Learned estimates of DFT results for materials that may not exist (not first-principles results):

Within ML-r²SCAN+rVV10 with HSE06 band edges, tetragonal BiOF (001) covered by antifluorite Rh₂P (100) (remark: this method failed a lab check) is found to have a Φ_Bn of 0.9 eV.